Surrogate-model predictions for real and hypothetical materials (not calculations)

ML-r²SCAN run on Sn2Au2MnSb (P6_3mc, hexagonal) finished: bulk modulus K = 77 GPa
ML-r²SCAN run on Ni2Be2Sm (I4/mmm, tetragonal) finished: bulk modulus K = 110 GPa
ML-r²SCAN run on Rb2BaNpSiO7 (P21/m) finished: bulk modulus K = 57 GPa
ML-r²SCAN run on Cu6SnSb2 (P-62m) finished: bulk modulus K = 96 GPa